Predictions of a model fitted to DFT for known or invented materials (not calculations):

With ML-PBEsol, we obtain for the (10-10) surface of Zr₅NiBi₃ (P6₃/mcm) a WF of 4.05 eV.

With ML-r²SCAN+rVV10, we obtain for the rhodium–silicon anti-site defect pair in Ba₂RhSi (P-3m1) (charge: 0) a site-exchange energy for two neighboring atoms of 1.49 eV.

Calculations on CsBi2PO6 (P-1) with ML-r²SCAN+rVV10 yield a predicted E_gap of 3.52 eV.

Calculations on amorphous Si49Al34Ga17 oxide with ML-r²SCAN+rVV10 (remark: a learned potential made the glass) yield a Young modulus of 84 GPa.

With ML-HSE06 + SOC, we obtain for a GaPSb (Sb content 62.5%)/InAlAs (In content 56.25%) heterostructure, strained to GaAs (001) (remark: this method failed a lab check) a barrier height for holes going from GaP₀.₃₇₅Sb₀.₆₂₅ to In₀.₅₆₂₅Al₀.₄₃₇₅As of 0.70 eV.

With ML-r²SCAN, we obtain for amorphous tantalum silicon scandium yttrium oxide (Ta₀.₄₆Si₀.₂₄Sc₀.₂₄Y₀.₀₆O₂.₀₈) (remark: a learned potential made the glass) a predicted bandgap with tail states of 3.89 eV.

Calculations on the a-SiO₂/a-HfO₂ interface with Sm–Al oxide interlayer (cation ratio 75:25) with ML-r²SCAN (remark: a learned potential made the glass; this method failed a lab check; the HfO2 is largely crystalline) yield a Vt shift of -0.388 V.

Calculations on Cu₃In₃Ga₂P₂Se₆ (P-1) with ML-r²SCAN+rVV10 yield a heat of formation of -0.49 eV per atom.

With ML-r²SCAN+rVV10 with HSE06 band edges, we obtain for RbLaS₂(10-14) with a WN(10-10) overlayer (remark: this method failed a lab check) a Schottky barrier height for electrons of 1.67 eV.

Calculations on Mg₂Si(111) with a ScAs(100) overlayer with ML-r²SCAN+rVV10 with HSE06 band edges (remark: this method failed a lab check) yield a Schottky barrier height for electrons of 0.39 eV.

Calculations on the (20-1) surface of Sr₃Mg₂Zn₅Ge₆Pd₅Au₂ (C2/m) with ML-r²SCAN yield a WF of 3.73 eV.

With ML-r²SCAN, we obtain for Si₂OSe₃ (P-4n2) a modulus of elasticity in shear of 14.6 GPa.

With ML-r²SCAN+rVV10, we obtain for the (0001) surface of Nb16Ga5C12 (P-6m2) a WF of 4.56 eV.

With ML-PBEsol, we obtain for the (011) surface of Hf₃CAs (Cmcm) a WF of 3.72 eV.

Calculations on Sc2MgHf (P4/mmm) with ML-r²SCAN+rVV10 yield a modulus of elasticity in shear of 37.3 GPa.

Calculations on LuZr₃BiOF₁₆ (P-1) with ML-r²SCAN yield a CBM effective mass of 9.4 mₑ.

Calculations on the La₂Hf₂O₇(110)/Ca₂Si(011) interface with ML-r²SCAN+rVV10 with HSE06 band edges yield a barrier height for holes going from La₂Hf₂O₇ to Ca₂Si of -4.55 eV.

Calculations on C2/c Ta2O5(110) on Pm-3m BaSnO3(110) with ML-r²SCAN+rVV10 (remark: this method failed a lab check) yield an interfacial work of separation of 1.49 J m-2.

Calculations on U₄Pd₇Co₆ (Im-3m) with ML-r²SCAN yield a heat of formation of -0.25 eV per atom.

Calculations on Cr/ZnO(000-1) with ML-r²SCAN with HSE06 band edges (remark: this method failed a lab check) yield a Schottky barrier height for electrons of -0.09 eV.

With an ML model of a dielectric-dependent hybrid + SOC, we obtain for a KTaO₃/AgTaO₃ heterostructure, strained to SrZr₀.₇₅Sn₀.₂₅O₃ (001) (remark: this method failed a lab check) a barrier height for holes going from KTaO₃ to AgTaO₃ of -0.44 eV.

With an ML model of a dielectric-dependent hybrid + SOC, we obtain for a β-Al₀.₇₅In₀.₅Ga₀.₇₅O₃/β-Al₁.₂₅In₀.₂₅Ga₀.₅O₃ heterostructure, strained to β-Al₀.₂₅Ga₁.₇₅O₃ (−201) (remark: this method failed a lab check) a barrier height for electrons going from β-Al₀.₇₅In₀.₅Ga₀.₇₅O₃ to β-Al₁.₂₅In₀.₂₅Ga₀.₅O₃ of 0.60 eV.

Calculations on HoSbTe₃ (R3m) with ML-HSE06 (remark: 4f levels left out) yield a predicted E_gap of 1.08 eV.

With ML-r²SCAN, we obtain for ScTi₁₁N₁₂Se₆ (P31m) a predicted E_gap of 0.00 eV.

Calculations on Pd₅AgSb (P4/mmm) with ML-r²SCAN yield an incompressibility of 147 GPa.

With ML-r²SCAN, we obtain for the (100) surface of MgCo7 (Cmmm) a WF of 4.40 eV.

With ML-PBEsol, we obtain for Cu2HgGeTe4 (I-42m) an incompressibility of 54 GPa.

With ML-r²SCAN+rVV10 with HSE06 band edges, we obtain for the CuCl(100)/Zn₃Mo₂O₉(101) interface a barrier height for holes going from CuCl to Zn₃Mo₂O₉ of 2.33 eV.

With ML-r²SCAN, we obtain for Co at infinite dilution in tin (Sn) (I4₁/amd) an enthalpy of dissolution of the solute from its elemental form of 1.30 eV.

With ML-r²SCAN+rVV10, we obtain for amorphous yttrium silicon boron oxide (Y₀.₄₈Si₀.₃₂B₀.₂O₁.₆₆) (remark: a learned potential made the glass) a Young modulus of 90 GPa.

With ML-r²SCAN+rVV10 with HSE06 band edges, we obtain for the Sb₂Se₃(101)/AlInP₂(100) [zincblende (110)] interface a barrier height for holes going from Sb₂Se₃ to AlInP₂ of -0.04 eV.

Calculations on the (20-1) surface of Y₂CoGeSi (C2/m) with ML-r²SCAN yield a WF of 2.76 eV.